Estimates from a network trained on simulations for possibly hypothetical materials (not simulated directly).

scandium(III) sulfide (Sc2S3) (Pnma, no. 62) / ML-HSE06+D3 / high-frequency relative permittivity 7.86
C6H6N4 (P312, no. 149) / ML-r2SCAN / electronic contribution to the dielectric constant from r2SCAN 2.79
BiSrSe2I (C2/m, no. 12) / ML-HSE06 / high-frequency relative permittivity 6.75
Ca3Sc3TeO12 (Fdd2, no. 43) / ML-r2SCAN / high-frequency relative permittivity 4.23
ThSrI6 (P-31c, no. 163) / ML-r2SCAN and r2SCAN+rVV10 / high-frequency relative permittivity 3.95
RbMg4As3 (P4/mmm, no. 123) / ML-HSE06 / high-frequency relative permittivity 6.56
CaGe2O5 (Pmmn, no. 59) / ML-HSE06 / high-frequency relative permittivity 3.28
Cu3NbSe3Te (R3m, no. 160) / ML-HSE06 / high-frequency relative permittivity 6.80
AgCdSbS3 (P21/c, no. 14) / ML-HSE06, on the structure from r2SCAN+rVV10 / ε_∞ (HSE06) 7.28
GdGa2As3W3O18 (P1, no. 1) / ML-r2SCAN+U and HSE06 / high-frequency relative permittivity 3.89
Sr3Mn2O8 (R-3m, no. 166) / ML-HSE06, on the structure from r2SCAN+U / high-frequency relative permittivity 3.73
NaCaBrF4 (Pnma, no. 62) / ML-HSEsol / high-frequency relative permittivity 2.18
MgSn2O3 (Pnma, no. 62) / ML-r2SCAN / electronic contribution to the dielectric constant from r2SCAN 6.63
Ba2CaWN4 (F-43m, no. 216) / ML-r2SCAN / high-frequency relative permittivity 5.15
magnesium ferrite (MgFe2O4) (F222, no. 22) / ML-HSE06 / high-frequency relative permittivity 4.41
manganese metastannate (MnSnO3) (R-3c, no. 167) / ML-HSE06, on the structure from r2SCAN+U / high-frequency relative permittivity 4.11
LaMoN3 (Ama2, no. 40) / ML-r2SCANh / high-frequency relative permittivity 7.70
HgCd4Te5 (R3m, no. 160) / ML-r2SCAN / electronic contribution to the dielectric constant from r2SCAN 8.8
Sr5Si2P6 (Pbam, no. 55) / ML-r2SCAN / electronic contribution to the dielectric constant from r2SCAN 8.0
Zn5TeSe4 (I-4, no. 82) / ML-r2SCAN / electronic contribution to the dielectric constant from r2SCAN 6.70
Cu3Mg16O19 (P1, no. 1) / ML-r2SCAN+U and HSE06 / high-frequency relative permittivity 3.32
TlLaTe2 (R-3m) / ML-r2SCAN and r2SCAN+rVV10 / high-frequency relative permittivity 8.5
Ca2Mg2ThGe3O12 (I-42d) / ML-HSE06 / high-frequency relative permittivity 3.31
Cd2MnSe2Sb (Cmc21, no. 36) / ML-r2SCAN and r2SCAN+rVV10 / high-frequency relative permittivity 8.5
Mg2TeSe (P-4m2) / ML-r2SCAN and r2SCAN+rVV10 / high-frequency relative permittivity 4.68
YGa2N3 (Cmc21, no. 36) / ML-r2SCAN / high-frequency relative permittivity 5.93
ScGaTe3 (R3m, no. 160) / ML-r2SCAN / electronic contribution to the dielectric constant from r2SCAN 10.2
Ta3Ti3Cr2GaO18 (P1, no. 1) / ML-r2SCANh / high-frequency relative permittivity 5.05
Fr2Po2S5 (C2/c, no. 15) / ML-HSE06 / high-frequency relative permittivity 6.70
phosphoric acid (H3PO4) (R3, no. 146) / ML-r2SCAN and HSE06 / high-frequency relative permittivity 2.20
Ba4Si3MoPtO14 (P1, no. 1) / ML-HSE06 / high-frequency relative permittivity 3.18
Ba3Mg2Zn3NiF18 (P-31c) / ML-HSE06 / high-frequency relative permittivity 2.23